formula & symmetry & theory & hole effective mass m_p* [m0] \\
\hline
Y2Zn2O5 & Pnma & ML-r²SCAN & 1.25 \\
Ag3HfYSO4 & #129 & ML-r²SCAN & 0.90 \\
SC10N2H10Br4 & #12 & ML-r2SCAN+rVV10 & 4.3 \\
Mg11(CN2)2N6 & P42/mnm & ML-r²SCAN & 2.72 \\
ZnCa2BaF8 & #10 & ML-r²SCAN & 7.0 \\
ZnAl2MgS5 & #160 & ML-r²SCAN & 1.40 \\
CeBr4O12 & #41 & ML-r2SCAN+rVV10 & 5.8 \\
Hg2Cu2O8·H2O & C2/c & ML-r2SCAN+rVV10 & 4.1 \\